The numbers that follow are not calculations or measurements: all are machine-learned estimates of what the specified method would give. Some random noise has been added.

The surrogate HSE06 data give the defect-defect binding energy for an extra Hf atom between lattice sites with one Be atom in place of a host Ga atom as its nearest neighbour in β-Ga2O3 (remark: all defects neutral) as 5.2 eV.
With surrogate HSE06, the neutral binding energy (referenced to the two isolated neutral defects, positive if pairing is favoured) for the In_Ge substitutional defect next to an empty Ge lattice site in rutile GeO2 is 1.6 eV.
The defect-pair binding energy that surrogate HSE06 assigns to the nearest-neighbour configuration of Na at a site normally held by Al and the O vacancy in LaAlO3 (remark: all defects neutral) is 6.26 eV.
With surrogate HSE06, the pair dissociation energy (energy needed to split the neutral pair into isolated neutral defects) for C occupying one Ce site adjacent to an extra Fe atom between lattice sites in fluorite CeO2 is about 4.2 eV.
What does surrogate HSE06 give for the neutral-state binding energy of the Fe interstitial in the first coordination shell of an interstitial Cr atom in wurtzite AlN? 1.2 eV.
The surrogate HSE06 data give the pair binding energy (neutral charge states, negative if unbound) for Na at an interstitial site as a nearest neighbour of La occupying one Zr site in ZrO2 as 4.5 eV.
Surrogate HSE06 predicts the neutral complex binding energy for substitutional C on the O site and substitutional Ni on the Cu site side by side in cuprite Cu2O to be 1.41 eV.
Within the surrogate HSE06 approximation, the binding energy (drop in energy from two distant neutral defects to one neutral pair) for one Mo atom in an interstitial position adjacent to the Ta interstitial in monoclinic ZrO2 takes the value 0.4 eV.
With the surrogate HSE06 functional, the defect-defect binding energy for a pair of adjacent defects in bulk 2H-WSe2 comprising interstitial S and Sb on the Se sublattice (remark: all defects neutral) works out to about 0.4 eV.
For the binding energy (energy released when two neutral defects form a neutral pair) of the Nb_i defect next to the Se-on-C substitution in 4H-SiC, surrogate HSE06 yields 0.87 eV.
Within the surrogate HSE06 approximation, the association energy (energy released on pairing, with all species neutral) for Nb at an interstitial site with As substituting for C as its nearest neighbour in SiC (P63mc) takes the value 0.9 eV.
Based on surrogate HSE06, the pair binding energy (neutral charge states, negative if unbound) for a pair of adjacent defects in β-Ga2O3 comprising an extra C atom between lattice sites and B substituting for Ga is estimated at 1.62 eV.
Property: pair stabilization energy (energy saved by combining two neutral defects into a neutral complex); system: the As_O substitutional defect and a single Cu atom replacing Hf on neighbouring sites in monoclinic HfO2; surrogate HSE06 value: 3.98 eV.
